Approximate values: calculated results with some random noise added.

Density functional theory with approximate HSE puts the E_mig within the (0 0 1) plane for Ru diffusing interstitially in 4H-carborundum (neutral charge state) at 1.73 eV.
Next is Ga substituting for Al or In at the In0.5Al0.5As/InP(001) interface (1.43×10¹⁴ atoms/cm²), where approximate r²SCAN puts the energy of the impurity replacing In in the third atomic layer of InP with respect to the main interface site at about 0.00 eV.
The approximate r²SCAN data give the free energy of solute segregation to grain boundaries for Ca in Ti at 500 K as -0.34 eV.
For reference, the approximate HSE ΔE_seg (bulk Si → interface) for Se in place of Ge or Si at the interface of Si on Si0.75Ge0.25(001) (1.66×10¹⁴ per cm²) (remark: the alloy is an ordered stand-in) is -0.1 eV.
For the E_bind ((P_Ge–Si_Ge)¹⁻ from P_Ge¹⁻ + Si_Ge⁰, > 0 is attractive) of P on Ge's site next to Si on Ge's site in alpha-quartz GeO2 (P3121) (remark: P_Ge–Si_Ge(-1) has rearranged away from the named sites; the host may rearrange around P_Ge–Si_Ge(-1); the host may rearrange around P_Ge(-1)), approximate HSE yields -0.03 eV.
With the approximate r²SCAN functional, the (1+/0) CTL above the VBM for Vac_Si-B_Si in elemental silicon works out to 0.08 eV.
When Cu as an interstitial at the interface of In0.5Ga0.5As on InP(001) (0.72×10¹⁴ per cm²) is treated with approximate r²SCAN, the bulk-to-interface segregation energy ΔE_seg (In0.5Ga0.5As bulk reference) is about -0.03 eV.
